Output of a DFT surrogate for known or invented materials (not first-principles results)

With ML-r²SCAN, we obtain for CsAg7Cr8Hf8S32 (Fmm2, orthorhombic) an estimated band gap of 1.08 eV.
Calculations on CsRbCaH4 (I4mm, tetragonal) with ML-r²SCAN yield an effective mass of holes of 2.15 m0.
With an ML model of a dielectric-dependent hybrid + SOC, we obtain for the interface of β-Ga2O3 with β-Al1.25In0.5Ga0.25O3, strained to β-In0.25Ga1.75O3 (010) (remark: this method failed a lab check) a conduction band offset Ec(second layer) − Ec(first layer) of 0.47 eV.
Calculations on Sn28H18P4O8Y2 (P-1, triclinic) with ML-r²SCAN+rVV10 yield an average electron effective mass of 0.49 m0.
Calculations on PbBa3Hg8Te12 (P1, triclinic) with ML-HSEsol yield an estimated band gap of 1.12 eV.
Calculations on Zr2Ni2SnTe (I-42d, tetragonal) with ML-HSE06 yield an estimated band gap of 0.64 eV.
Calculations on Ca3La6Ag7Pd8 (Cm, monoclinic) with ML-HSE06 yield an estimated band gap of 0.00 eV.
With ML-r²SCAN+rVV10 with HSE06 band edges, we obtain for the tetragonal Ca4Sb2O(001)/rhombohedral Ba3Nb2O8(0001) interface a valence band offset Ev(film) − Ev(substrate) of 4.52 eV.
Calculations on a neutral S-site vacancy in Ga3Te2S (Cm, monoclinic) (S-rich regime) with ML-r²SCANh yield an E_f of 2.95 eV.
Calculations on TiTlN (P4/nmm) with ML-HSE06 yield an estimated band gap of 0.00 eV.
Calculations on Ni2Sn3O8 (R32, rhombohedral) with ML-r²SCAN (remark: without LO-TO splitting) yield a top zone-centre optical mode of 678 cm-1.
Calculations on BiOCl monolayer supported on Ta(110) with ML-r²SCAN+rVV10 with HSE06 band edges (remark: this method failed a lab check) yield an n-type SBH of -0.45 eV.
Calculations on the (1 0 0) facet of InTeIr3Rh2F (Cmmm, orthorhombic) with ML-r²SCAN+rVV10 yield a work function Φ of 5.17 eV.
With ML-r²SCAN+U, we obtain for CrGe(PO4)2F2 (P-1, triclinic) a rigidity modulus of 49 GPa.
Calculations on the cubic Si(111)/orthorhombic Sc2Te3(001) interface with ML-r²SCAN+rVV10 with HSE06 band edges yield a valence band offset Ev(film) − Ev(substrate) of -0.31 eV.
With ML-HSE06 + SOC, we obtain for the interface of Al0.625Ga0.375As0.0625Sb0.9375 with Zn0.1875Cd0.8125Se0.75Te0.25, strained to GaSb (001) (remark: this method failed a lab check) a valence band offset Ev(first layer) − Ev(second layer) of 0.91 eV.
Calculations on K2PbTeCl2 (I4/mmm, tetragonal) with ML-r²SCAN+rVV10 yield a rigidity modulus of 12.9 GPa.
With ML-r²SCAN+rVV10, we obtain for non-crystalline In27.9Zn11.4Ga3O57.7 (remark: a learned potential made the glass) an elastic modulus (E) of 106 GPa.
With ML-HSE06, we obtain for Zn3HfTi2N6 (P31m, trigonal) an estimated band gap of 2.49 eV.
With ML-HSE06 + SOC, we obtain for the interface of Si0.1875Ge0.8125 with In0.25Al0.75As0.875Sb0.125, strained to AlSb (001) (remark: this method failed a lab check) a conduction band offset Ec(second layer) − Ec(first layer) of 0.73 eV.
Calculations on ordered Rb0.5Na1.5O (R3, rhombohedral) with ML-r²SCAN yield a static relative permittivity of 9.2.
With ML-r²SCAN, we obtain for La2RhMn3Ge4 (P-4m2, tetragonal) an E_form of -0.71 eV/atom.
With ML-r²SCAN+rVV10 with HSE06 band edges, we obtain for the cubic perovskite RbCaF3(100)/tetragonal Ga2Te5(100) interface a valence band offset Ev(film) − Ev(substrate) of -2.48 eV.
Calculations on KScB4 (P6/mmm, hexagonal) with ML-r²SCAN yield a room-temperature resistivity of 20.6 uOhm cm.